Surrogate-model predictions for real and hypothetical materials (not calculations).

ML-r2SCAN+rVV10 run on monolayer MoSi2N4 on PdBi2 finished: work per unit area to rigidly separate the interface = 0.31 J m-2